compound, space group, system, theory, remark, result
LiCuCO3, P21/c, interstitial H, ML-DD-RSH-CAM, further charges may be stable, charge-state transition level (−1/0) under the CBM 2.64 eV
Rb2Y2AlRe3O16, P-1, -, ML-r²SCAN, -, electron-polaron binding energy Eb 346 meV
Ti2Fe2NiBa, Cmcm, -, ML-r²SCAN, -, net magnetization 0.076 T
C14H8Ta2N4, P21/c, -, ML-r²SCAN+rVV10, -, VB1–VB2 splitting 0.000 eV
Bi3AlO6, R-3, -, ML-r²SCAN shifted to the HSE06 gap, -, static refractive index n(0) 2.31
Lu2SnSe, R-3m, -, ML-r²SCAN+rVV10, -, width of the hyperbolic frequency range 0.000 eV
BiNb3(AsO4)6, R3, -, ML-r²SCAN, -, effective e33 along the optimum direction 0.33 C/m2
MnSiTe3, P-31m, -, ML-r²SCAN, -, "absorption cross section per particle volume (C_abs/V) for a small sphere immersed in water, 400 to 700 nm 8.83 μm²/μm³"
Cu2Pt7, P-31m, -, ML-r²SCAN, -, ρ_calc 18.9 g cm⁻³
TiNi4Ru, Cmcm, -, ML-r²SCAN, -, spin polarization of the current 6 %
Li2CaZrO4, P2/m, -, ML-r²SCAN, -, predicted direct band gap with SOC 4.01 eV
TmSc3O6, Pcca, at 300 K, ML-r²SCAN, -, LTC along the c-axis 3.7 W m⁻¹ K⁻¹
MgSc2S4, Pnma, -, ML-r²SCAN shifted to the HSE06 gap, -, refractive index along the c axis at 589 nm 2.58
Ti4NbAl, Cmmm, -, ML-r²SCAN, -, interband ε2 at 1.25 eV 38.2
Sc2VSiGeBi2Pt, C2/m, -, ML-r²SCAN, -, ρλ along the most favorable axis 28.3 ×10⁻¹⁶ Ω m²
La6Pt5Au, Cmmm, -, ML-r²SCAN, -, reflectivity for light of wavelength 450 nm 42.5 %